None of the values below was calculated or measured; each is a machine-learned estimate of what the named method would yield. Some random noise has been added.

If you need the binding energy (separated minus paired, all defects neutral) for the Co_i defect adjacent to a single Pt atom replacing Ge in SiGe, ML-estimated HSE06 gives about 1.5 eV.
The neutral binding energy (referenced to the two isolated neutral defects, positive if pairing is favoured) for the Ru_i defect directly beside one Cu atom in an interstitial position in silicon, according to ML-estimated HSE06, is 0.6 eV.
In ML-estimated HSE06, the interstitial detachment energy (cost of moving the added interstitial far from the cluster, all species neutral) associated with a monovacancy with one P substituted in its first shell in Si with the Zn_i defect attached is about 5.3 eV.
For the defect in Si (Fd-3m) made by adding the B interstitial to a cluster of three Bi substituted next to a vacancy, the ML-estimated HSE06 interstitial binding energy (relative to the existing neutral cluster and a distant neutral interstitial, positive if bound) is 3.9 eV.
